Surrogate-model predictions

TaN(10-10) (P-6m2) deposited on hexagonal YSi2(11-20) / ML-r2SCAN+rVV10 / W_sep: 1.47 J/m²
Fm-3m ScSb(100) on P42/m PdS(001) / ML-r2SCAN+rVV10 (remark: this method failed a lab check: work of separation) / W_sep: 1.67 J/m²
P6/mmm NbAu2(10-11) on I4/mcm Mo5Si3(101) / ML-r2SCAN+rVV10 / W_sep: 3.53 J/m²
Ca4Sb2O(001) deposited on P(010) / ML-r2SCAN+rVV10 / W_sep: 0.5 J/m²